Estimates for ideal, clean interfaces

Nb2Se3(10-1)/Y2BiO2(103) interface | ML-r²SCAN+rVV10 | work of separation (WoS): 0.79 J/m²